README: all listed values are machine-learned estimates of what the stated method would give and should not be cited as calculations or measurements. Some random noise has been added.

Here the binding energy (neutral pair relative to its separate neutral parts, positive if bound) for the N_O substitutional defect paired with P on the Sn sublattice at nearest-neighbour distance in SnO2 is given by estimated HSE06 as 2.6 eV.
For the neutral-pair binding energy of the nearest-neighbour pair of Co at an interstitial site and the Cl interstitial in GaSb (F-43m), estimated HSE06 yields 0.63 eV.
If you need the defect-pair binding energy for the nearest-neighbour configuration of Br occupying one O site and Cd substituting for Zn in crystalline InGaZnO4, with Ga and Zn ordered in rows (remark: all defects neutral), estimated HSE06 gives 0.9 eV.
The estimated HSE06 prediction for the pair binding energy of the first-neighbour pair formed by an extra H atom between lattice sites and interstitial B in SiGe (F-43m) (remark: all defects neutral) is 2.69 eV.
For the pairing energy (isolated neutral defects minus neutral pair, positive if bound) for the Nb_i defect directly beside Sn occupying one Ge site in quartz-type GeO2, the estimated HSE06 value is 1.3 eV.
Density functional theory with estimated r2SCAN puts the dopant segregation energy (best interface site relative to the semiconductor interior, negative if the interface is preferred) for Bi at a site normally held by Si at the plane of contact between amorphous In0.8Nb0.2O1.7 and Si(001) (remark: an idealized interface; a learned potential made the glass) at -0.6 eV.
When NiAl(110) on HfSi2(101) (C49 structure) with 0.58 ML of Mn trapped beneath the film (remark: this method has passed no lab check, and failed one on pairs that react) is treated with estimated r2SCAN+rVV10, the interfacial work of separation (both surfaces relaxed, impurity retained by the one that binds it more strongly) is about 3.7 J/m².
Method: estimated HSE06; property: defect-pair binding energy; structure: Ti on the Ge sublattice and Ga on the Ge sublattice in adjacent positions in the Ge (Fd-3m) lattice (remark: all defects neutral); value: -0.29 eV.
In this work, the defect-pair binding energy for an extra Au atom between lattice sites immediately neighbouring substitutional Co on the Si site in silicon (remark: all defects neutral) at the estimated HSE06 level is about 2.4 eV.
The short answer is that the estimated HSE06 complex binding energy (sum of the two neutral formation energies minus that of the neutral pair) for the Cr_i defect adjacent to Si substituting for Ge in GeO2 (P42/mnm) is about 0.76 eV.
With exchange and correlation described by estimated HSE06, the stepwise interstitial binding energy for the Ti interstitial trapped by the Se4V cluster in Ge (remark: all defects neutral) is 1.8 eV.
According to estimated HSE06, the pairwise binding energy for Ag occupying one Ga site with the In vacancy as its nearest neighbour in In0.5Ga0.5As, with In and Ga in alternate (001) planes (the real alloy is mostly random) (remark: all defects neutral) equals 0.43 eV.
